A fitted model's guesses:

ML-r2SCAN+rVV10 predicts that Cmcm LaRh (010)/P42/nmc HfO2 (100) (remark: this method failed a lab check) has a work of separation of 1.64 J/m^2. ML-DFT (r2SCAN) predicts that the neutral H vacancy in Ti3CH2 (space group Immm, No. 71) (under hydrogen-rich conditions) has a formation energy of 1.64 eV. ML-r2SCAN, quasi-harmonic to first order gives MoIr (space group Pmma, No. 51) an average linear CTE at room temperature (r2SCAN) of 6.4 10⁻⁶/K. ML-DFT (r2SCAN) gives MnGeC2 (space group Pna21, No. 33) (T/K = 300) a lattice contribution to thermal conductivity in the isotopically pure limit of 33 W/mK.